{"compound": "amorphous Si₀.₇₂La₀.₂₈O₀.₃₇N₀.₉₉", "method": "ML-r2SCAN", "remark": "a learned potential made the glass", "static relative permittivity": 14.0}
{"compound": "BaLaAl", "space_group": "Pm", "method": "ML-r2SCAN", "Drude plasma energy ħΩ_p [eV]": 0.83}